Machine-learning estimates for known or invented materials (not calculations)

Hf2Si3Ag3Sb3O19 (space group C2/c) / ML-r2SCAN shifted to the HSE06 gap / predicted onset above band gap 0.941 eV
AsSbO5 (space group C2/c) / ML-r2SCAN shifted to the HSE06 gap / predicted onset above band gap 0.703 eV
BaCaHfZrO6 (space group F-43m, No. 216) / ML-r2SCAN shifted to the HSE06 gap / predicted onset above band gap 0.308 eV
Na2BeTe2 (space group Ibam) / ML-r2SCAN shifted to the HSE06 gap+SOC / predicted onset above band gap 0.459 eV
AgPbF3 (space group R3c, No. 161) / ML-r2SCAN shifted to the HSE06 gap+SOC / predicted onset above band gap 0.141 eV
NaUWO6 (space group P-31c) / ML-r2SCAN shifted to the HSE06 gap+SOC / predicted onset above band gap 0.384 eV
NbO(AsO4) (space group Pnma, No. 62) / ML-r2SCAN shifted to the HSE06 gap / predicted onset above band gap 0.166 eV
Sn3NiRuBiO9 (space group P-3m1, No. 164) / ML-r2SCAN+U shifted to the HSE06 gap / predicted onset above band gap 0.174 eV
HgInGaTeS3 (space group P1, No. 1) / ML-r2SCAN+rVV10 shifted to the HSE06 gap / predicted onset above band gap 0.114 eV
Rb2InP2S7 (space group C2/m) / ML-r2SCAN+rVV10 shifted to the HSE06 gap / predicted onset above band gap 0.324 eV
Mn2F7 (space group C2/c) / ML-r2SCAN+U+rVV10 shifted to the HSE06 gap / predicted onset above band gap 0.111 eV
Rb2NaRhCl6 (space group P-3m1, No. 164) / ML-r2SCAN+rVV10 shifted to the HSE06 gap / predicted onset above band gap 0.255 eV
K7MgLu2B15O30 (space group R32, No. 155) / ML-r2SCAN shifted to the HSE06 gap / predicted onset above band gap 0.763 eV
K4PtO (space group P4/mmm) / ML-r2SCAN shifted to the HSE06 gap+SOC / predicted onset above band gap 0.120 eV
Ba2H3F (space group P-3m1, No. 164) / ML-r2SCAN shifted to the HSE06 gap / predicted onset above band gap 0.446 eV
ScSbO3 (space group R-3, No. 148) / ML-r2SCAN shifted to the HSE06 gap / predicted onset above band gap 0.631 eV